# Surrogate-model predictions

formula & symmetry & system & functional & remark & result \\
\hline
Ge2SeS & #11 & C dopant on a S site (CS) & ML-HSE06 & further charges may be stable & transition level above valence band (0/-1) 0.39 eV \\
Ti3Ir on a 3C-SiC(001) substrate & - & - & ML-r²SCAN & - & interface energy 1.21 J/m² \\
Mg2NiO3(101) surface & #71 & - & ML-r²SCAN & - & surface energy 1.62 J/m² \\
amorphous Sb7Si3Te90 & - & - & ML-HSE06 & a learned potential made the glass & estimated gap without tail states 1.12 eV \\
CaLaAsS & #160 & neutral S vacancy defect (VS), S-rich limit & ML-r2SCAN+rVV10 & - & formation energy 5.17 eV \\
Sr3CdO & P4/m & - & ML-r2SCAN+U & - & bulk modulus 33.2 GPa \\
β-Al0.5Ga1.5O3/β-Al0.5In0.25Ga1.25O3 on β-Al0.25Ga1.75O3(−201) & - & - & an ML model of a dielectric-dependent hybrid+SOC & this method failed a lab check & hole barrier from the first layer into the second -0.19 eV \\
monolayer PbI2 on TaN(100) & - & - & ML-r2SCAN+rVV10 with HSE06 band edges & this method failed a lab check & electron barrier 0.54 eV \\
SrNb7Ga28Co35Ge3Ru & #123 & - & ML-r²SCAN & - & bulk modulus 168 GPa \\
PdHf8Sb4Te8 & R-3m & - & ML-r²SCAN & - & estimated band gap 0.00 eV \\
Yb3Pd3Co8 & #71 & - & ML-r²SCAN & - & formation energy -0.20 eV per atom \\
bismuth phosphate & #63 & P antisite on the Bi site (PBi) & ML-HSE06 & further charges may be stable & transition level above valence band (+1/0) 1.57 eV \\
La15Bi4Se7N4 & #51 & - & ML-r2SCAN+rVV10 & - & estimated band gap 0.00 eV \\
CoGaAl2(131) surface & #63 & - & ML-r²SCAN & - & surface energy 1.38 J/m² \\
film of Mg2V2O7(001) [P-1] on CoSi2(111) [Fm-3m], lattice match 4 & - & - & ML-r2SCAN+rVV10 & this method failed a lab check & work of separation 1.05 J/m² \\
monolayer WSi2N4 supported on Sn(101) & - & - & ML-r2SCAN+rVV10 & - & unrelaxed work of separation 0.29 J/m² \\
Sr2ZnBiAs & #11 & - & ML-r2SCAN+rVV10 & without LO-TO splitting & highest zone-center phonon 263 cm⁻¹ \\
IrP3(100) [Im-3] grown on Si(110) [Fd-3m], lattice match 2 & - & - & ML-r2SCAN+rVV10 with HSE06 band edges & - & valence offset (film less substrate) 1.07 eV \\
CuAu(101) coating on SrO(001) & - & - & ML-r2SCAN+rVV10 with HSE06 band edges & - & electron barrier 2.77 eV \\
La6Pm6Al9Pt12Au13 & #148 & - & ML-r²SCAN & - & formation energy -1.05 eV per atom \\
junction between Al0.25In0.75As and Ga0.25In0.75As, strained to InP (001) & - & - & ML-HSE06+SOC & this method failed a lab check & hole barrier from the first layer into the second -0.13 eV \\
RbGeI3(100) [Pm-3m] grown on Ca2Al2O5(110) [Ima2] & - & - & ML-r2SCAN+rVV10 with HSE06 band edges & - & valence offset (film less substrate) 2.09 eV \\
InHf6S8 & #148 & - & ML-optB88-vdW & - & estimated band gap 0.00 eV \\
TiCu2Zn2(017) surface & #71 & - & ML-r²SCAN & - & surface energy 1.62 J/m² \\